A fitted model's guesses for real and hypothetical materials:

ML-r²SCAN+rVV10 gives pyroxene-type GaBiO3 a mean electron mass of 0.35 m_e. ML-DFT (r2SCAN) gives the (112) surface of HfCo2Tc2 (space group I4/mmm) a work function of 4.39 eV.